{"formula": "monoclinic Ni2GeSn2O8", "sg": "#12", "xc": "ML-r2SCAN+U", "net magnetic moment μ [μB per atom]": 0.000}
{"formula": "rhombohedral Y2W2O7", "sg": "#146", "xc": "ML-r2SCAN+U", "estimated band gap volume deformation potential [eV]": 1.01}
{"formula": "BaMgGe", "sg": "P3m1", "xc": "ML-r²SCAN", "elastic modulus c33 [GPa]": 55}
{"formula": "orthorhombic GeSe (001) with a cubic Fe4N (111) overlayer", "xc": "ML-r2SCAN+rVV10", "interface dipole barrier [eV]": 0.77}
{"formula": "Ba3YLu2Ga3O12", "sg": "P2", "xc": "ML-r²SCAN", "ionic dielectric constant": 13.0}
{"formula": "orthorhombic B12H12I2O16Yb2", "sg": "#49", "xc": "ML-r2SCAN+rVV10", "cohesion energy [eV atom⁻¹]": 5.39}
{"formula": "hexagonal YKSr", "sg": "#186", "xc": "ML-r²SCAN", "ρ_calc [g cm⁻³]": 2.49}
{"formula": "Li2SbF5", "sg": "P212121", "xc": "ML-r²SCAN", "normal-incidence reflectivity from ε∞": 0.0449}
{"formula": "monoclinic ordered Ga0.875In0.125N", "sg": "#8", "case": "neutral vacant gallium site (Va_Ga), under gallium-rich conditions", "xc": "ML-r²SCAN", "total magnetic moment change ΔM [μ_B]": 2.76}
{"formula": "orthorhombic Mg3Ti15In2O5", "sg": "#38", "xc": "ML-r²SCAN", "T_vis of a 10 nm film [%]": 23.3}
{"formula": "glassy (SnO2)0.847(ZnO)0.133(In2O3)0.02", "xc": "ML-r2SCAN with HSE06's shift", "remark": "a learned potential made the glass; this method failed a lab check", "RI at 633 nm": 2.086}
{"formula": "tetragonal Pd5Pt4Zn4", "sg": "#87", "xc": "ML-r²SCAN", "imaginary part of the interband dielectric function at 0.75 eV": 65}
{"formula": "tetragonal Ti3VMn12", "sg": "#123", "xc": "ML-r²SCAN", "imaginary part of the interband dielectric function at 5 eV": 9.5}
{"formula": "orthorhombic Fr8CsRb3CeY3F24", "sg": "#47", "xc": "ML-r2SCAN+U", "valence-band density-of-states effective mass [m0]": 19.6}
{"formula": "monoclinic MgCd8Te8Se", "sg": "#4", "xc": "ML-r2SCAN+rVV10 and r2SCAN", "highest longitudinal-optic (LO) polar mode frequency [cm⁻¹]": 269}
{"formula": "Cu8Zr15SnO40", "sg": "P1", "xc": "ML-HSE", "ρ_calc [g cm⁻³]": 6.00}
{"formula": "orthorhombic RbCdAgS2", "sg": "#54", "xc": "ML-r2SCAN+rVV10 and r2SCAN", "highest infrared intensity among the vibrational modes [km/mol]": 220}
{"formula": "orthorhombic YCu2", "sg": "#74", "xc": "ML-r²SCAN", "Poisson coefficient": 0.399}
{"formula": "monoclinic RbSr3Br7", "sg": "#12", "xc": "ML-r2SCAN+rVV10", "E(VB) − E(VB−1) [eV]": 0.033}
{"formula": "rhombohedral ordered BaS0.5Se0.5", "sg": "#166", "case": "(10-14) slab", "xc": "ML-r2SCAN+rVV10", "estimated surface bandgap Eg [eV]": 2.28}
{"formula": "rhombohedral Cs2Hf3OF12", "sg": "#166", "xc": "ML-r²SCAN", "F_vib(600 K) [meV per atom]": -101}
{"formula": "PdPtZnIn", "sg": "F-43m", "xc": "ML-r²SCAN", "optical reflectivity R at 450 nm [%]": 36.0}
{"formula": "rhombohedral Y4HfZnIn2Ir3", "sg": "#166", "xc": "ML-r²SCAN", "imaginary part of the interband dielectric function at 0.5 eV": 65}
{"formula": "tetragonal Zn2AuSnS4", "sg": "#121", "xc": "ML-r²SCAN", "Poisson coefficient": 0.403}
{"formula": "triclinic NaZnH3", "sg": "#1", "xc": "ML-r²SCAN", "high-frequency edge of the phonon DOS [cm⁻¹]": 1840}
{"formula": "rhombohedral Sc4Os2Pd", "sg": "#166", "xc": "ML-r²SCAN", "imaginary part of the interband dielectric function at 3 eV": 13.0}
{"formula": "triclinic Ca13Fe2", "sg": "#2", "xc": "ML-r²SCAN", "hydrostatic bulk modulus [GPa]": 18}
{"formula": "BaTlSn", "sg": "Im-3m", "xc": "ML-r²SCAN", "formation energy per atom including spin-orbit coupling [eV atom⁻¹]": -0.53}
{"formula": "Ti2MnSi2", "sg": "C2/m", "xc": "ML-r²SCAN", "Young's modulus (Y) [GPa]": 228}
{"formula": "orthorhombic Ca2GaAlO5", "sg": "#46", "xc": "ML-r²SCAN", "clamped-ion polarisability [Å³ per formula unit]": 11.1}
{"formula": "monoclinic Ba3P2Se8", "sg": "#14", "case": "yttrium-on-barium substitution (Y_Ba)", "xc": "ML-r2SCAN+rVV10 with HSE06 band edges", "remark": "further charges may be stable", "Ec − ε(-/0) [eV]": 0.36}
{"formula": "Au2GeF8", "sg": "P21/c", "xc": "ML-r²SCAN", "density of states effective mass for electrons [m0]": 6.7}